Estimates, from a fitted model

# ML-estimated band gap energy [eV]
CsSnCl1.01Br1.99 | 2.07
BaNaNB4O9 | 3.59
Gd4ScWBrO10 | 3.50
Rb0.8Cs0.2Cl (#225) | 8.06
Gd2Se2Te | 1.62
BaLa2MgO5 | 4.97
CaSiAg2S4 | 2.28
KCuTe0.3S0.7 | 1.89